Approximate values from a learned model for known or invented materials (not first-principles results)

crystal  symmetry  functional  remark  result
amorphous Si0.82Sn0.18OxNy (N/(N+O) = 0.38)  -  ML-r2SCAN meta-GGA  a learned potential made the glass  static dielectric constant 7.7
Pt3Si  Pnma  ML-r2SCAN meta-GGA  -  formation enthalpy -0.51 eV/atom
I41/a ZrGeO4(001) on Pm-3m BaSnO3(100)  -  ML-r2SCAN+rVV10 with HSE06 band edges  -  valence band offset (ZrGeO4 relative to BaSnO3) -1.05 eV
Zr3In in contact with AlN(0001)  -  ML-r2SCAN with HSE06 band edges  this method failed a lab check  n-type Schottky barrier height 2.77 eV